Approximate values from a learned model for real and hypothetical materials

Formula; Theory; Mass density (ρ) [g cm⁻³]
amorphous Sc43Al41Y16 oxide; an ML model of a learned potential; 3.78
melt-quenched amorphous Si0.54Al0.26Sr0.2O1.5N0.11; an ML model of a learned potential; 2.93
melt-quenched amorphous Si28Te72 (at.%); an ML model of a learned potential; 4.42
amorphous Ge22Sb14Se45Te19; an ML model of a learned potential; 4.77
amorphous Ga16Al17Se67; an ML model of a learned potential; 4.12
melt-quenched amorphous Ge36Si11Te48S5 (at.%); an ML model of a learned potential; 4.84
amorphous Ge35Ga26S39; an ML model of a learned potential; 3.92
amorphous Si59Al29La12 oxide; an ML model of a learned potential; 2.88